Estimates, from a fitted model

For each compound: ML-estimated band-gap energy [eV]; ML-estimated highest zone-centre phonon frequency [cm-1]; ML-estimated Debye temperature [K]
P-3m1 SnOSe | 1.53, 532, 242
Ca2CdClO3 | 3.38, 637, 351
Cmc21 Ba2LaGaS5 | 3.18, 393, 258
CaHK3O8V2 | 3.64, 1347, 357
N0.8Ga0.2 | 4.25, 2008, 399
CaY2O6 | 4.90, 825, 481
Li2H4CO5 | 6.92, 3620, 439
NaSnAs0.8P0.2 | 0.69, 279, 236